palladium (110)/monolayer bismuth telluride junction by ML-r²SCAN+rVV10 with HSE06 band edges (remark: this method failed a lab check) => Schottky barrier Φn -0.34 eV
niobium manganese hydride (Nb2MnH2) in P-3, no. 147, (0001) slab by ML-r²SCAN+rVV10 => work function 4.23 eV
Ti3Mg on amorphous HfO2 by ML-r²SCAN (remark: a learned potential made the glass; this method failed a lab check) => effective work function 3.39 eV
indium arsenide/In0.1875Al0.8125As0.8125Sb0.1875, coherently strained to (001)-oriented In0.1875Al0.8125As by ML-HSE06 + spin-orbit coupling (remark: this method failed a lab check) => VBO (InAs − In0.1875Al0.8125As0.8125Sb0.1875) 0.36 eV
Y3NS in C2/m, no. 12 by ML-r²SCAN => estimated band gap 0.00 eV
magnesium indium selenide (Mg3In2Se6) in R-3m, no. 166, point defect Se_i, in the growth that favours it most by ML-r²SCAN with HSE06 band edges (remark: further charges may be stable) => E_form (EF at midgap) 1.48 eV
tin (100)/scheelite-structured barium tungstate (001) stack by ML-r²SCAN+rVV10 with HSE06 band edges => Schottky barrier Φn 2.15 eV
amorphous Si75Nb25 oxynitride with 23% N by ML-r²SCAN+rVV10 (remark: a learned potential made the glass) => E-modulus 93 GPa
Tl(0001) on LiTaO3(11−20) (lithium niobate structure) by ML-r²SCAN+rVV10 (remark: this method failed a lab check) => work of separation 0.44 J m⁻²
amorphous Al47Zr19Cr17Sr17 oxide by ML-r²SCAN (remark: a learned potential made the glass) => static relative permittivity εr 12.3
Cu2HgGeS4 (001) covered by HoRh (111) by ML-r²SCAN+rVV10 with HSE06 band edges (remark: this method failed a lab check; 4f levels left out) => Schottky barrier Φn 0.38 eV
lanthanum silver aluminum oxide (LaAg7Al6O14) in R-3, no. 148, (3-2-12) slab by ML-r²SCAN => surface energy σ 0.95 J m⁻²
intermetallic Hf2Ni3Cu2 in C2/m, no. 12 by ML-r²SCAN => G 62 GPa
a-Ga26.8In7.2W3.8O62.3 by ML-r²SCAN with HSE06's shift (remark: a learned potential made the glass; this method failed a lab check) => estimated Eg (Tauc) 3.67 eV
manganese(II) fluoride (110)/cadmium oxide (100) junction by ML-r²SCAN+rVV10 with HSE06 band edges => VBO (MnF2 − CdO) -0.19 eV
intermetallic Ta3Co in Pm-3n, no. 223 by ML-PBEsol + spin-orbit coupling => room-temperature resistivity 43.9 μΩ cm